However they are worded, all statements below give machine-learned estimates of the named method's results, not calculations or measurements. Some random noise has been added.

Estimated HSE06 puts the binding energy (neutral pair relative to its separate neutral parts, positive if bound) for a pair of adjacent defects in zinc-blende CdTe comprising a single Mn atom replacing Cd and Cl occupying one Te site at 0.38 eV.
Within the estimated HSE06 approximation, the defect binding energy (pair and separate parts all uncharged, positive means bound) for a defect pair in monolayer MoTe2 with Sn substituting for Te next to the Ru adatom takes the value about 1.2 eV.
The estimated r2SCAN+rVV10 number for the relaxed film-substrate work of separation of rock salt-type TiN(110) covered first with B at a dose of 1.2e15 cm^-2 and then with Pd(111) (remark: this method has passed no lab check, and failed one on pairs that react) is about 4.0 J/m2.
This section concerns an interstitial Ta atom at the interface of SiGe(001) with an overlayer of amorphous Al0.6Hf0.4O1.7 (remark: an idealized interface; a learned potential made the glass), whose dopant segregation energy (positive if the dopant prefers the semiconductor interior to every interface site) in estimated r2SCAN is -1.19 eV.
Within the estimated r2SCAN approximation, the work of adhesion (energy per area to part the interface into relaxed surfaces, leaving the impurity where the energy is lower) for Rh(111) on LiF(110) (rock salt structure) with 1.3e15 atoms/cm² of C where the two meet (remark: not checked against measurements) takes the value about 0.4 J/m².
The pair dissociation energy (energy needed to split the neutral pair into isolated neutral defects) that estimated HSE06 assigns to a single Te atom replacing O with the Co_Ce substitutional defect as its nearest neighbour in CeO2 (Fm-3m) is 5.5 eV.
Estimated HSE06 predicts the binding energy (drop in energy from two distant neutral defects to one neutral pair) for zircon, ZrSiO4 containing Au at a site normally held by Zr and Sb on the O sublattice as nearest neighbours to be 6.0 eV.
For a single Fe adatom and a single Bi atom replacing Mo on neighbouring sites in monolayer MoS2, estimated HSE06 gives the neutral-pair binding energy (positive when the pair is more stable than its separate neutral parts) as about 4.14 eV.
The defect-defect binding energy that estimated HSE06 assigns to the C_i defect with Au occupying one Ge site as its nearest neighbour in SiGe, ordered as zinc blende (the real alloy is random) (remark: all defects neutral) is 1.39 eV.
Estimated HSE06 predicts the neutral complex binding energy for a pair of adjacent defects in BN (P63/mmc) comprising one S atom in place of a host N atom and substitutional Co on the B site to be 3.5 eV.
The estimated r2SCAN result for the minimum segregation energy (interface minus semiconductor interior, at the most favourable site) of Ga at a site normally held by Si located at the Si(001)/amorphous In0.9P0.1O1.6 boundary (remark: an idealized interface; a learned potential made the glass) is about 0.3 eV.
The estimated HSE06 functional places the binding energy (neutral pair relative to its separate neutral parts, positive if bound) for the Cl_i defect and substitutional H on the C site in adjacent positions in the 3C-SiC lattice at 6.0 eV.
Going by estimated r2SCAN, the dopant segregation energy (best interface site relative to the semiconductor interior, negative if the interface is preferred) for S on a host lattice site in the interfacial region of Ni2Si/SiGe(001) (remark: an idealized interface) should be about -2.18 eV.
For the nearest-neighbour pair of substitutional Mn on the Ga site and P at a site normally held by O in Ga2O3 (C2/m) (remark: all defects neutral), estimated HSE06 gives the defect-defect binding energy as about 0.1 eV.
